Compound  Functional  Remark  Work of separation [J/m²]
tetragonal Hf<sub>5</sub>Te<sub>4</sub>(110) with a cubic BaF<sub>2</sub>(111) overlayer  ML-r2SCAN+rVV10  this method failed a lab check  0.66
I41md TaAs(001) on Cmce BaSiN2(010)  ML-r2SCAN+rVV10  this method failed a lab check  0.73
C2/m NbSb2(20-1) on P-3m1 SnS2(0001)  ML-r2SCAN+rVV10  this method failed a lab check  0.34
Co<sub>2</sub>Ga(101) [I4/mcm] with a cubic Ag(111) overlayer  ML-r2SCAN+rVV10  this method failed a lab check  2.48
cubic AuZn(111) with a cubic Ag(111) overlayer  ML-r2SCAN+rVV10  this method failed a lab check  2.12
orthorhombic LiB<sub>3</sub>O<sub>5</sub>(100) with a cubic K(110) overlayer  ML-r2SCAN+rVV10  this method failed a lab check  0.46
I4/mmm TiAl3(001) on Fm-3m CaO(100)  ML-r2SCAN+rVV10  this method failed a lab check  1.02
orthorhombic SrSn(010) with a hexagonal Zr(0001) overlayer  ML-r2SCAN+rVV10  this method failed a lab check  1.52